cubic Ir(100) deposited on hexagonal AlN(10-10) by ML-r2SCAN+rVV10 with HSE06 band edges (remark: this method failed a lab check) → E_c − E_F at the interface 3.36 eV
ScGa7O12 in R3, (02-27) surface, from the bulk band edges by ML-HSE → IP 8.47 eV
a-Si0.43La0.38Al0.19O1.715 by ML-HSE (remark: a learned potential made the glass) → estimated electronic band gap taking tail states into account 5.69 eV
BeMoO4 in I-4, at 300 K by ML-r2SCAN+U → isotopically pure lattice thermal conductivity 4.0 W/m·K